Estimated by a model fitted to DFT

P6/mmm TiB2(10-12) on R3c Ag3AsS3(11-20) by surrogate r2SCAN+rVV10 (remark: this method failed a lab check: work of separation) => work of separation W_sep 2.67 J/m^2
cubic Ti2C(111) on a bcc Cs(110) substrate by surrogate r2SCAN+rVV10 => work of separation W_sep 0.88 J/m^2
monoclinic Ga2O3(100) on an orthorhombic Sr2Nb2O7(010) substrate by surrogate r2SCAN+rVV10 => work of separation W_sep 0.81 J/m^2
Fd-3m LaRh2(111) on R-3m Ti8C5(0001) by surrogate r2SCAN+rVV10 => work of separation W_sep 3.22 J/m^2
body-centered tetragonal In(001) on a hexagonal PdTe(10-11) substrate by surrogate r2SCAN+rVV10 => work of separation W_sep 1.53 J/m^2
cubic Fe4N(100) on a cubic Si(100) substrate by surrogate r2SCAN+rVV10 (remark: this method failed a lab check: work of separation) => work of separation W_sep 4.42 J/m^2
WC-type MoP(0001) on a trigonal IrGe4(0001) substrate by surrogate r2SCAN+rVV10 => work of separation W_sep 4.01 J/m^2
hexagonal Hf(10-10) on a hexagonal Re(10-10) substrate by surrogate r2SCAN+rVV10 => work of separation W_sep 5.3 J/m^2
Li(110) on BaWO4(001) by surrogate r2SCAN+rVV10 (remark: this method failed a lab check: a work of adhesion's change between two substrates) => work of separation W_sep 0.88 J/m^2
I4/mcm Cr5B3(001) on Pm-3m ZrRh3(100) by surrogate r2SCAN+rVV10 => work of separation W_sep 6.01 J/m^2
cubic AlAs(110) on a cubic PbTiO3(100) substrate by surrogate r2SCAN+rVV10 => work of separation W_sep 1.22 J/m^2
orthorhombic Nb3B4(101) on a B2 YAg(110) substrate by surrogate r2SCAN+rVV10 => work of separation W_sep 3.38 J/m^2
Cmcm ZrGe2(010) on F-43m InSb(110) by surrogate r2SCAN+rVV10 (remark: this method failed a lab check: work of separation) => work of separation W_sep 1.21 J/m^2
Ibam Na3AgO2(001) on I-42d ZnSiAs2(100) by surrogate r2SCAN+rVV10 => work of separation W_sep 0.35 J/m^2
hexagonal Mg(10-10) on a cubic Mg2Sn(111) substrate by surrogate r2SCAN+rVV10 (remark: this method failed a lab check: work of separation) => work of separation W_sep 0.88 J/m^2